To the reader: each result here is what a machine-learned model estimates the named functional would give, not a calculation or measurement. Some random noise has been added.

The estimated HSE06 number for the binding energy (drop in energy from two distant neutral defects to one neutral pair) of the nearest-neighbour pair of Zn occupying one B site and the Ag_i defect in BN (P63/mmc) is 5.13 eV.
Our estimated HSE06 estimate of the pair stabilization energy (energy saved by combining two neutral defects into a neutral complex) for a complex of Sb on the Ge sublattice and a single O interstitial at nearest-neighbour separation in germanium is 0.83 eV.
Within the estimated r2SCAN+rVV10 approximation, the relaxed work of separation for Co(0001) bonded to Pt-ended delafossite-type PtCoO2(0001) with F at 6.3 atoms per nm² in between (remark: this method has passed no lab check, and failed one on pairs that react) takes the value 2.3 J/m2.
As for a pair of adjacent defects in SiGe, ordered as zinc blende (the real alloy is random) comprising Cr on the Si sublattice and the Co interstitial, the pair binding energy (neutral charge states, negative if unbound) with estimated HSE06 comes out at about 2.0 eV.
For the Ti_Al substitutional defect and substitutional Te on the N site in adjacent positions in the AlN lattice, the neutral-pair binding energy (positive when the pair is more stable than its separate neutral parts) expected from estimated HSE06 is 1.1 eV.
For a defect pair in hafnon, HfSiO4 with interstitial S next to La occupying one Si site, we find the estimated HSE06 defect-pair binding energy (all species neutral, positive for attraction) to be 2.3 eV.
The estimated r2SCAN value of the segregation energy (negative when the best interface site is more stable than a site inside the semiconductor) for a single Hf interstitial placed at the WGe2-on-Si(001) interface (remark: an idealized interface) is about -2.9 eV.
Estimated r2SCAN interface segregation energy for substitutional Te on the Ge site where Ta meets Ge(001) (remark: an idealized interface): about -1.98 eV.
If you need the total vacancy-dopant binding energy for a vacant site bordered by one Sn and two In in substitutional positions in Ge (Fd-3m) (remark: all defects neutral), estimated HSE06 gives 2.66 eV.
Property: segregation energy (best interface site versus semiconductor bulk, negative values favour pile-up); system: Pt at an interstitial site at the Si(110) face beneath a layer of Zn (hcp) (remark: an idealized interface); estimated r2SCAN value: about -2.1 eV.
For the Al2V complex in silicon, estimated HSE06 gives the cluster binding energy (isolated neutral vacancy and dopants minus the neutral cluster) as 2.9 eV.
If you need the binding energy (cost of moving the two defects far apart, all species neutral) for the first-neighbour pair formed by a single Se atom replacing As and the Li-on-B substitution in BAs, estimated HSE06 gives 2.7 eV.
According to estimated r2SCAN, the dopant segregation energy for a substitutional Ga atom at an interface site in the PtSi (MnP type)/Ge(110) stack (remark: an idealized interface) equals -0.7 eV.
[estimated HSE06] The defect binding energy (pair and separate parts all uncharged, positive means bound) for the 1NN complex of Mn at an interstitial site with Mn on the Ge sublattice in Ge (Fd-3m) is 2.6 eV.
With the estimated HSE06 functional, the interstitial trapping energy for an extra F atom between lattice sites attached to the N3V cluster in Ge (Fd-3m) (remark: all defects neutral) works out to 2.65 eV.
The estimated HSE06 value of the sequential binding energy (energy with which the preformed neutral cluster holds one further neutral interstitial) for a single Ga4V defect in silicon with one S atom in an interstitial position attached is 6.26 eV.
For the Ge-on-Si substitution at the interface of NiGe on Si(001) (remark: an idealized interface), estimated r2SCAN gives the dopant segregation energy (positive if the dopant prefers the semiconductor interior to every interface site) as about -0.09 eV.
